According to ML-r²SCAN, Bi in Pd at 400 K has a free energy of grain boundary segregation of -0.5 eV.

At the ML-r2SCAN+U level, rhombohedral NiFe10KSO13F12 (space group R3, No. 146) shows a B_0 of 87 GPa.